Task: estimate the ML-r2SCAN+rVV10 result for a two-layer LiS2Br slab (remark: this method failed a lab check).
Answer: ideal work of separation 0.251 J/m^2

Task: estimate the ML-r2SCAN+rVV10 result for a two-layer BaThBr6 slab (remark: this method failed a lab check).
Answer: ideal work of separation 0.374 J/m^2

Task: estimate the ML-r2SCAN+rVV10 result for bilayer TaPd2S2 (remark: this method failed a lab check).
Answer: ideal work of separation 0.409 J/m^2

Q: What does ML-r2SCAN+rVV10 give for bilayer LiClO2 (remark: this method failed a lab check)?
A: The ideal work of separation is 0.285 J/m^2.

Q: What does ML-r2SCAN+rVV10 give for a two-layer Fe3Si2O5(OH)4 slab (remark: this method failed a lab check)?
A: The ideal work of separation is 0.415 J/m^2.

Task: estimate the ML-r2SCAN+rVV10 result for bilayer Mn2Ga2S5 (remark: this method failed a lab check).
Answer: ideal work of separation 0.273 J/m^2

Q: What does ML-r2SCAN+rVV10 give for bilayer Al2Se5 (remark: this method failed a lab check)?
A: The ideal work of separation is 0.269 J/m^2.

Task: estimate the ML-r2SCAN+rVV10 result for a two-layer NbRhTe4 slab (remark: this method failed a lab check).
Answer: ideal work of separation 0.367 J/m^2

Q: What does ML-r2SCAN+rVV10 give for a two-layer CrS2 slab (remark: this method failed a lab check)?
A: The ideal work of separation is 0.387 J/m^2.

Q: What does ML-r2SCAN+rVV10 give for bilayer NaMo2O2Br6 (remark: this method failed a lab check)?
A: The ideal work of separation is 0.229 J/m^2.

Q: What does ML-r2SCAN+rVV10 give for a two-layer Nb2PtSe7 slab (remark: this method failed a lab check)?
A: The ideal work of separation is 0.342 J/m^2.

Task: estimate the ML-r2SCAN+rVV10 result for bilayer AuSe (remark: this method failed a lab check).
Answer: ideal work of separation 0.400 J/m^2

Q: What does ML-r2SCAN+rVV10 give for a two-layer TiOI slab (remark: this method failed a lab check)?
A: The ideal work of separation is 0.254 J/m^2.

Q: What does ML-r2SCAN+rVV10 give for a two-layer ZnAl2S4 slab (remark: this method failed a lab check)?
A: The ideal work of separation is 0.449 J/m^2.

Task: estimate the ML-r2SCAN+rVV10 result for a two-layer RhTe3 slab (remark: this method failed a lab check).
Answer: ideal work of separation 0.707 J/m^2

Q: What does ML-r2SCAN+rVV10 give for a two-layer OsOF2 slab (remark: this method failed a lab check)?
A: The ideal work of separation is 0.383 J/m^2.

Task: estimate the ML-r2SCAN+rVV10 result for a two-layer Mg2Al2S5 slab (remark: this method failed a lab check).
Answer: ideal work of separation 0.246 J/m^2

Task: estimate the ML-r2SCAN+rVV10 result for a two-layer MnBi2Te4 slab (remark: this method failed a lab check).
Answer: ideal work of separation 0.301 J/m^2

Task: estimate the ML-r2SCAN+rVV10 result for bilayer Ni(SH)2 (remark: this method failed a lab check).
Answer: ideal work of separation 0.445 J/m^2

Task: estimate the ML-r2SCAN+rVV10 result for a two-layer Hf2PTe2 slab (remark: this method failed a lab check).
Answer: ideal work of separation 0.355 J/m^2

Task: estimate the ML-r2SCAN+rVV10 result for a two-layer NiGeSe3 slab (remark: this method failed a lab check).
Answer: ideal work of separation 0.296 J/m^2

Q: What does ML-r2SCAN+rVV10 give for a two-layer MgFe2S4 slab (remark: this method failed a lab check)?
A: The ideal work of separation is 0.336 J/m^2.

Task: estimate the ML-r2SCAN+rVV10 result for bilayer SnBi2Se4 (remark: this method failed a lab check).
Answer: ideal work of separation 0.297 J/m^2

Task: estimate the ML-r2SCAN+rVV10 result for a two-layer TaCoTe3 slab (remark: this method failed a lab check).
Answer: ideal work of separation 0.339 J/m^2

Q: What does ML-r2SCAN+rVV10 give for a two-layer NaHg5Cl11 slab (remark: this method failed a lab check)?
A: The ideal work of separation is 0.366 J/m^2.

Q: What does ML-r2SCAN+rVV10 give for a two-layer Li3TeO3(OH) slab (remark: this method failed a lab check)?
A: The ideal work of separation is 0.290 J/m^2.

Q: What does ML-r2SCAN+rVV10 give for a two-layer GeSb2S4 slab (remark: this method failed a lab check)?
A: The ideal work of separation is 0.304 J/m^2.

Task: estimate the ML-r2SCAN+rVV10 result for bilayer HgSb2Se4 (remark: this method failed a lab check).
Answer: ideal work of separation 0.345 J/m^2

Q: What does ML-r2SCAN+rVV10 give for a two-layer YTe2Se slab (remark: this method failed a lab check)?
A: The ideal work of separation is 0.387 J/m^2.

Task: estimate the ML-r2SCAN+rVV10 result for a two-layer AlTe slab (remark: this method failed a lab check).
Answer: ideal work of separation 0.215 J/m^2

Q: What does ML-r2SCAN+rVV10 give for a two-layer ZrTiSe4 slab (remark: this method failed a lab check)?
A: The ideal work of separation is 0.310 J/m^2.

Q: What does ML-r2SCAN+rVV10 give for bilayer Pb3As2S6 (remark: this method failed a lab check)?
A: The ideal work of separation is 0.346 J/m^2.